Predictions of a model fitted to DFT for possibly hypothetical materials (not simulated directly).

According to ML-RPBE, the (01-15) Pt₂Fe₂Ge surface (space group R-3m, no. 166) has an Ead of H using RPBE of -0.3 eV.
According to ML-r2SCAN with HSE06's shift, Se₀.₄₃Ge₀.₃₉As₀.₁₈ glass (remark: a learned potential made the glass; this method failed a lab check) has a predicted Tauc-plot optical bandgap of 0.9 eV.
According to ML-r2SCAN+rVV10, from the Fermi surface, Bi₆HgAg₂Zn₂Ca₅ (space group Pm, no. 6) has a mean intraband plasma frequency of 1.2 eV.
According to ML-r2SCAN meta-GGA, the (121) Al₄ZnSr₃O₁₀ surface (space group Pca2₁, no. 29) (from the bulk band edges) has an ionization energy of 6.3 eV.
According to ML-r2SCAN with HSE06 band edges, ScPd2Ga on ZnS(001) (remark: this method failed a lab check) has a barrier height ΦBn of 0.9 eV.
According to ML-HSE06 hybrid DFT, a silicon-for-phosphorus substitution (Si_P) in Mg₂P₂O₇ (space group P2₁/c, no. 14) (remark: further charges may be stable) has a (0/−) thermodynamic transition level above the valence band edge of 1.4 eV.
At the ML-r2SCAN+rVV10 with HSE06 band edges level, the Pb-terminated tetragonal perovskite-type PbTiO₃(100)–CuPd(110) interface shows a barrier height ΦBn of 1.6 eV.
According to ML-HSE06 hybrid DFT, Te₀.₇₁Ti₀.₂₁As₀.₀₈ glass (remark: a learned potential made the glass) has a predicted bandgap without tail states of 1.4 eV.
At the ML-r2SCAN meta-GGA level, Pt₂Rh₃Fe (space group P4/mmm, no. 123) shows a predicted electronic band gap of 0.0 eV.
At the ML-r2SCAN with HSE06's shift level, amorphous Hf62Ta38 oxynitride with 21% N (remark: a learned potential made the glass; this method failed a lab check) shows a predicted Tauc-plot optical bandgap of 3.7 eV.
At the ML-r2SCAN meta-GGA level, Ge₉O₃N₁₀ (space group P-1, no. 2) shows a bulk modulus B0 of 110 GPa.
According to ML-r2SCAN meta-GGA, melt-quenched amorphous Ca₉Co₁₃Cu₇₈ (remark: a learned potential made the glass) has a dens. of 7.6 g cm⁻³.
At the ML-r2SCAN meta-GGA level, In₂AsP(001) contacted by PdCoO₂ shows an interface energy of -1.8 J m-2.
According to ML-r2SCAN+rVV10, C₀.₄₇N₀.₃₂B₀.₂₁ glass (2.024 g/cc) (remark: a learned potential made the glass) has a modulus of elasticity of 175 GPa.
According to ML-r2SCAN meta-GGA, Th₃CaSrNa₂N₆ (space group P-3m1, no. 164) has a r2SCAN high-frequency relative permittivity of 6.2.
According to ML-r2SCAN meta-GGA, the (101) surface of CrAl7 (space group P4/mmm) has a work function of 4.2 eV.
According to an ML model of a learned potential, Se₀.₅₃Ge₀.₄₃Si₀.₀₄ glass has a dens. of 4.5 g cm⁻³.
According to ML-r2SCAN+rVV10, the C40-type NbSi₂(0001)–Ba(110) interface (remark: this method failed a lab check) has a work of separation (WoS) of 1.7 J m-2.
At the ML-r2SCAN+rVV10 on a learned potential's paths level, oxygen interstitial migration in SnIn₃O₆ (space group R3, no. 146) (path: the easiest) shows a migration barrier of 1.1 eV.
At the ML-r2SCAN+rVV10 with HSE06 band edges level, the Mg-terminated cubic perovskite-type KMgF₃(001)–Pt(111) interface shows a barrier height ΦBn of 5.7 eV.
At the ML-r2SCAN+rVV10 with HSE06 band edges level, a SrCl₂(110) (Fm-3m)/CaZn₂P₂(10-11) (P-3m1) junction shows a valence band step from the substrate to the film of -4.0 eV.
According to ML-r2SCAN+rVV10 with HSE06 band edges, the In(101)–monolayer MoSSe (S side down) interface (remark: this method failed a lab check) has a barrier height ΦBn of 0.2 eV.
According to ML-HSE06+SOC, ZnCdSe (Zn fraction 0.1875)/InAlAs (In fraction 0.5) grown on InP(110) (remark: this method failed a lab check) has a valence band step from the second layer to the first layer of -0.5 eV.
At the ML-r2SCAN meta-GGA level, the (103) Pt₇SnNi₆Lu surface (space group P-1, no. 2) shows a surface energy γ of 1.7 J m-2.